Machine-learned estimates follow: all values approximate what the named method would give, and none is a calculation or measurement. Some random noise has been added.

The value we adopt for the estimated HSE06 neutral-pair binding energy (positive when the pair is more stable than its separate neutral parts) of the O_Ge substitutional defect and vanadium substituting for Si on neighbouring sites in SiGe, ordered as zinc blende (the real alloy is random) is 2.4 eV.
Checked the estimated HSE06 pairing energy (isolated neutral defects minus neutral pair, positive if bound) for a defect pair in SiGe (F-43m) with a vacant Ge site next to Bi on the Ge sublattice and got 2.1 eV.
Evaluating the segregation energy per atom (most stable interface position minus a position inside the semiconductor) for a single Zn atom replacing Si at the junction of Ru and Si(110) (remark: an idealized interface) with estimated r2SCAN gives -1.9 eV.
For interstitial Cu at the Ir/Si(110) interface (remark: an idealized interface), the interfacial segregation energy at the estimated r2SCAN level of theory is -1.3 eV.
We consider an extra Li atom between lattice sites adjacent to one Mg atom in place of a host Al atom in θ-Al2O3, for which the estimated HSE06 pair binding strength (energy by which the neutral pair lies below its separate neutral constituents) is 5.9 eV.
